Values estimated by a neural network for materials that may not exist (not calculations):

Compound	Space group	Functional	Result
TiAg4Zn5	P6mm	ML-r2SCAN	bare plasma frequency ωpl 4.3 eV
Zn5Co18Ni12Rh5	Amm2	ML-r2SCAN	bare plasma frequency ωpl 4.3 eV
CaIr2Al9	P6/mmm	ML-r2SCAN	bare plasma frequency ωpl 3.5 eV
Cs2Ga2CuMo2Pd10	P2221	ML-r2SCAN	Drude plasma frequency calculated with r2SCAN 2.8 eV
Nb4CoSb	P4/mcc	ML-r2SCAN	bare plasma frequency ωpl 2.2 eV
SrMg2Ga2	I4/mmm	ML-r2SCAN	bare plasma frequency ωpl 5.1 eV
BaNi2Ga5	Immm	ML-r2SCAN	bare plasma frequency ωpl 4.6 eV
SrMg3Pd	Cmmm	ML-r2SCAN	bare plasma frequency ωpl 4.7 eV